Estimated by a model fitted to DFT

1. Al(111)/Mo5Ge3(110) stack: ML-r2SCAN+rVV10 work of separation 3.32 J/m²
2. Mg(0001) on Li2O(111) (antifluorite structure): ML-r2SCAN+rVV10 (remark: this method failed a lab check: a work of adhesion's change between two substrates) work of separation 0.28 J/m²
3. HgF2(100)/SrHCl(001) stack: ML-r2SCAN+rVV10 work of separation 1.11 J/m²
4. WTe2(001)/Mo3Ga(111) stack: ML-r2SCAN+rVV10 work of separation 1.83 J/m²